compound  symmetry  system  method  remark  ionisation energy [eV]
monoclinic lutetium vanadate (LuVO4)  C2/m  (100) face, from the bulk band edges  ML-r²SCAN  -  8.60
orthorhombic gallium molybdenum selenide GaMo4Se8  Imm2  (130) face, from the bulk band edges  ML-r²SCAN+rVV10  -  5.18
triclinic copper zirconium chloride CuZrCl6  P-1  (100) face, from the bulk band edges  ML-r²SCAN  -  7.46
tetragonal zirconium tin fluoride ZrSnF8  P4_2/m  (130) face, from the bulk band edges  ML-r²SCAN  -  11.14
orthorhombic scandium gallium arsenide ScGaAs2  Pna2_1  (120) face, from the bulk band edges  ML-HSE06  -  5.13
triclinic SbO(SeO4)  P-1  (010) face, from the bulk band edges  ML-r²SCAN  -  7.77
tetragonal manganese tin oxide MnSn2O6  P4_2/mnm  (103) face, from the bulk band edges  ML-r²SCAN  -  7.64
hexagonal cerium copper oxide CeCuO2  P6_3/mmc  (11-22) face, from the bulk band edges  ML-HSE06  -  4.24
monoclinic NaSb2F7  C2/c  (101) face, from the bulk band edges  ML-r²SCAN  -  7.47
NaMgF3  R-3c  (01-12) surface, from the bulk band edges  ML-HSE06  -  9.34
triclinic Li2Sr2Si5O13  P-1  (120) face, from the bulk band edges  ML-r²SCAN  -  6.82
monoclinic calcium magnesium oxide Ca2MgO3  C2/c  (110) face, from the bulk band edges  ML-HSE06  -  4.94
triclinic La6Mn2AlGaS14  P-1  (110) face, from the bulk band edges  ML-HSE06  -  5.30
trigonal lithium holmium phosphide Li3HoP2  P-3m1  (01-12) face, from the bulk band edges  ML-r²SCAN+rVV10  4f levels left out  3.92
orthorhombic SrWON2  Pmc2_1  (110) face, from the bulk band edges  ML-HSE06  -  5.91
tetragonal ZnH4As2O8  I-42d  (110) face, from the bulk band edges  ML-r²SCAN  -  8.59
monoclinic actinium zinc oxide Ac2ZnO4  C2/m  (110) face, from the bulk band edges  ML-HSE06  -  5.29
triclinic Sr8CaCd3Se12O36  P-1  (010) face, from the bulk band edges  ML-r²SCAN+U  -  6.22
tetragonal manganese gallium silicide MnGaSi  I4mm  (103) face, from the bulk band edges  ML-r²SCAN  -  4.61
cubic Si3PH6  I2_13  (100) face, from the bulk band edges  ML-r²SCAN  -  6.36
monoclinic Sr6SiBAs2S6  P2  (11-1) face, from the bulk band edges  ML-HSE06  -  3.90
rhombohedral hafnium tantalum nitride HfTaN3  R3c  (02-21) face, from the bulk band edges  ML-r²SCAN  -  5.84
KTlTeO3  P-3  (10-11) surface, from the bulk band edges  ML-r²SCAN  -  4.79
orthorhombic LiSr2HO3  Immm  (101) face, from the bulk band edges  ML-r²SCAN  -  3.88
orthorhombic barium lanthanum tantalum oxide Ba2LaTa3O11  Immm  (105) face, from the bulk band edges  ML-r²SCAN  -  6.18
monoclinic SrB2S4O16  C2/c  (11-1) face, from the bulk band edges  ML-HSE06  -  10.34
BaYGaS4  P21/m  (011) surface, from the bulk band edges  ML-r²SCAN+rVV10  -  5.07
tetragonal lanthanum palladium oxide La2PdO4  P4/ncc  (101) face, from the bulk band edges  ML-r²SCAN  -  4.42
tetragonal BeSiTl2  I-42d  (211) face, from the bulk band edges  ML-HSE06  -  4.22
triclinic Ta3SeBr6Cl  P-1  (001) face, from the bulk band edges  ML-r²SCAN+rVV10  -  5.31
triclinic Mg2Ga4Si2As7P  P-1  (001) face, from the bulk band edges  ML-HSE06  -  5.29
H16C15SNO3  P-1  (10-2) surface, from the bulk band edges  ML-r²SCAN  -  5.11